NbB(111) (Cmcm)/LiTaO<sub>3</sub>(11-20) (R3c); ML-r2SCAN+rVV10 with HSE06 band edges (remark: this method failed a lab check); electron barrier: 1.2 eV
Ti<sub>5</sub>Se<sub>4</sub>(100) (I4/m)/GeO<sub>2</sub>(10-11) (P3<sub>1</sub>21); ML-r2SCAN+rVV10 with HSE06 band edges (remark: this method failed a lab check); electron barrier: 0.6 eV
VH<sub>2</sub>(111) (Fm-3m)/PdSe<sub>2</sub>(001) (Pbca); ML-r2SCAN+rVV10 with HSE06 band edges (remark: this method failed a lab check); electron barrier: 0.3 eV
WC(11-20) (P-6m2)/SrO(100) (Fm-3m); ML-r2SCAN+rVV10 with HSE06 band edges (remark: this method failed a lab check); electron barrier: 1.1 eV
NiSb(10-10) (P6<sub>3</sub>/mmc)/BaF<sub>2</sub>(111) (Fm-3m); ML-r2SCAN+rVV10 with HSE06 band edges (remark: this method failed a lab check); electron barrier: 4.2 eV
Co<sub>2</sub>FeSi(100) (Fm-3m)/MoO<sub>3</sub>(100) (Pnma); ML-r2SCAN+rVV10 with HSE06 band edges (remark: this method failed a lab check); electron barrier: 0.2 eV
PrCd(110) (Pm-3m)/Cu<sub>3</sub>NbS<sub>4</sub>(110) (P-43m); ML-r2SCAN+rVV10 with HSE06 band edges (remark: this method failed a lab check; 4f levels left out); electron barrier: 0.6 eV
YZn(100) (Pm-3m)/CoSb<sub>3</sub>(110) (Im-3); ML-r2SCAN+rVV10 with HSE06 band edges (remark: this method failed a lab check); electron barrier: 0.6 eV
Co(0001) (P6<sub>3</sub>/mmc)/Te<sub>2</sub>SO<sub>7</sub>(010) (Pmn2<sub>1</sub>); ML-r2SCAN+rVV10 with HSE06 band edges (remark: this method failed a lab check); electron barrier: 1.0 eV
NiAl(110) (Pm-3m)/Pr<sub>2</sub>O<sub>2</sub>Te(101) (I4/mmm); ML-r2SCAN+rVV10 with HSE06 band edges (remark: this method failed a lab check; 4f levels left out); electron barrier: 1.8 eV
Co<sub>2</sub>FeGa(110) (Fm-3m)/BaTiO<sub>3</sub>(110) (P4mm); ML-r2SCAN+rVV10 with HSE06 band edges (remark: this method failed a lab check); electron barrier: 0.0 eV
Lu(10-11) (P6<sub>3</sub>/mmc)/NaBr(100) (Fm-3m); ML-r2SCAN+rVV10 with HSE06 band edges (remark: this method failed a lab check); electron barrier: 0.5 eV
Fd-3m ZrMo2(100) on F-43m SiC(100); ML-r2SCAN+rVV10 with HSE06 band edges (remark: this method failed a lab check); electron barrier: 0.4 eV
Ti(10-10) (P6<sub>3</sub>/mmc)/MgGeAs<sub>2</sub>(001) (I-42d); ML-r2SCAN+rVV10 with HSE06 band edges (remark: this method failed a lab check); electron barrier: 0.8 eV
Ir(111) (Fm-3m)/Ba<sub>3</sub>P<sub>14</sub>(011) (P2<sub>1</sub>/c); ML-r2SCAN+rVV10 with HSE06 band edges (remark: this method failed a lab check); electron barrier: 1.2 eV
Ta<sub>2</sub>C(0001) (P-3m1)/BaSnO<sub>3</sub>(110) (Pm-3m), lattice match 2; ML-r2SCAN+rVV10 with HSE06 band edges (remark: this method failed a lab check); electron barrier: -0.7 eV
Fd-3m LiGa(100) on I-4 BAsO4(100); ML-r2SCAN+rVV10 with HSE06 band edges (remark: this method failed a lab check); electron barrier: 1.1 eV
Cu<sub>2</sub>GeTe<sub>3</sub>(010) (Imm2)/Ca<sub>3</sub>PN(100) (Pm-3m); ML-r2SCAN+rVV10 with HSE06 band edges (remark: this method failed a lab check); electron barrier: 1.4 eV
Pd<sub>2</sub>Si(10-10) (P-62m)/GeTe(11-20) (R3m); ML-r2SCAN+rVV10 with HSE06 band edges (remark: this method failed a lab check); electron barrier: 0.7 eV
Cd(0001) (P6<sub>3</sub>/mmc)/CaMoO<sub>4</sub>(112) (I4<sub>1</sub>/a); ML-r2SCAN+rVV10 with HSE06 band edges (remark: this method failed a lab check); electron barrier: 0.4 eV
Re(0001) (P6<sub>3</sub>/mmc)/BaO<sub>2</sub>H<sub>2</sub>(001) (P2<sub>1</sub>/c); ML-r2SCAN+rVV10 with HSE06 band edges (remark: this method failed a lab check); electron barrier: 2.4 eV
Au(111) (Fm-3m)/Cu<sub>2</sub>CdSnS<sub>4</sub>(103) (I-42m); ML-r2SCAN+rVV10 with HSE06 band edges (remark: this method failed a lab check); electron barrier: 0.4 eV
WC(10-10) (P-6m2)/BaCu<sub>2</sub>O<sub>2</sub>(001) (I4<sub>1</sub>/amd), lattice match 2; ML-r2SCAN+rVV10 with HSE06 band edges (remark: this method failed a lab check); electron barrier: 1.7 eV
Cmcm LaRh(010) on Pmn21 Cu2MgSiSe4(110), fit 3; ML-r2SCAN+rVV10 with HSE06 band edges (remark: this method failed a lab check); electron barrier: 0.6 eV